Neural-network predictions for known or invented materials.

Calculations on the (100) surface of BaNiIn (Pnma) with ML-DFT (r2SCAN) yield a vacuum work function of 2.06 eV.
With ML-r2SCAN+rVV10, we obtain for the orthorhombic Pd2B (010)/α-W (110) interface, lattice match 2 (remark: this method failed a lab check) a work of interfacial separation of 3.80 J/m^2.
With ML-r2SCAN+rVV10, we obtain for triclinic C15H11Cl2NO2 (P-1) an effective mass of electrons of 7.4 m_0.
With ML-r2SCAN+rVV10, we obtain for La0.85P0.11Te0.04Ox glass (remark: a learned potential made the glass) a per-atom formation energy of -3.51 eV atom⁻¹.
With ML-r2SCAN+rVV10, we obtain for SnBi4S7 (Cm) (remark: without LO-TO splitting) a highest optical phonon frequency at Γ of 277 cm^-1.
With an ML model of the study of adsorption in HSE06+D4 (starting from r2SCAN's structures), we obtain for rhombohedral GaZnAsTe (11-20) (R3m) an energy of adsorption of hydrogen from D4-corrected HSE06 of 0.56 eV.
With ML-DFT (r2SCAN), we obtain for the ReRu/Al2O3 interface (remark: a learned potential made the glass) an unrelaxed interfacial separation energy per unit area of 1.74 J/m^2.
Calculations on orthorhombic InSiGe (112) (Pnma) with ML-DFT (PBEsol) yield a vacuum work function of 4.36 eV.
Calculations on rhombohedral V6SbSe14 (R3) with ML-hybrid DFT (HSE06) yield a predicted bandgap of 0.05 eV.
Calculations on monoclinic PaLi5S5 (C2/m) (calculated at 300 K) with ML-DFT (r2SCAN) yield a κ_lat without phonon-isotope scattering of 3.01 W m⁻¹ K⁻¹.
With ML-DFT (r2SCAN), we obtain for Ga0.46In0.38Ge0.16O1.58 glass (remark: a learned potential made the glass) a static relative permittivity of 12.7.
With ML-BEEF-vdW, on RPBE's structures, we obtain for cubic Rh8CuIn6Mn2Yb (211) (Im-3m) a H adsorption energy (BEEF-vdW) of -0.53 eV.